Properties predicted by machine learning for real and hypothetical materials

ML-r²SCAN+D3 gives a-As₂₅Sb₂₉Te₁₁Se₃₅ (at.%) (remark: a learned potential made the glass) an estimated band gap excluding tail states of 1.28 eV.